| Crystal | Space group | Functional | Result |
|---|---|---|---|
| WBa2 | Pmn2_1 | ML-r2SCAN+rVV10 | mean linear thermal expansion at 300 K 15.6 ppm/K |
| Ni5Ge | Cmme | ML-r²SCAN | mean linear thermal expansion at 300 K 12.4 ppm/K |
| InSbO4 (indium antimonate) | Cmmm | ML-r2SCAN, quasi-harmonic to first order | mean linear thermal expansion at 300 K by r2SCAN 4.2 10⁻⁶/K |
| VTa3 | I4/mmm | ML-r²SCAN | mean linear thermal expansion at 300 K 6.5 ppm/K |
| Ba7Ti13Al14Ge17 | I4/mmm | ML-r²SCAN | mean linear thermal expansion at 300 K 12.3 ppm/K |
| PO | Pmmn | ML-r2SCAN+U | mean linear thermal expansion at 300 K 16.4 ppm/K |
| GaBN2 | P3m1 | ML-r²SCAN | mean linear thermal expansion at 300 K 3.7 ppm/K |
| Mg2Au2Zn | I4mm | ML-r2SCAN, quasi-harmonic to first order | mean linear thermal expansion at 300 K by r2SCAN 19.4 10⁻⁶/K |
| Pt4Ge | P-42_1c | ML-r²SCAN | mean linear thermal expansion at 300 K 10.6 ppm/K |
| MnCl2·H2O | Pnma | ML-r2SCAN, quasi-harmonic to first order | mean linear thermal expansion at 300 K by r2SCAN 23.3 10⁻⁶/K |
| Ho2Te4O11 | C2/c | ML-r2SCAN, quasi-harmonic to first order | mean linear thermal expansion at 300 K by r2SCAN 9.9 10⁻⁶/K |
| Lu2MoO6 | P2_12_12_1 | ML-r2SCAN, quasi-harmonic to first order | mean linear thermal expansion at 300 K by r2SCAN 7.5 10⁻⁶/K |
| Ta6V2InGa6Ge | Cm | ML-r2SCAN, quasi-harmonic to first order | mean linear thermal expansion at 300 K by r2SCAN 8.3 10⁻⁶/K |
| AcLa2Al2GaO9 | P-1 | ML-r2SCAN, quasi-harmonic to first order | mean linear thermal expansion at 300 K by r2SCAN 8.8 10⁻⁶/K |
| Co12Te15As5Ir8 | C2/c | ML-r2SCAN, quasi-harmonic to first order | mean linear thermal expansion at 300 K by r2SCAN 9.2 10⁻⁶/K |
| LiAcW2O8 | P-1 | ML-r2SCAN, quasi-harmonic to first order | mean linear thermal expansion at 300 K by r2SCAN 10.8 10⁻⁶/K |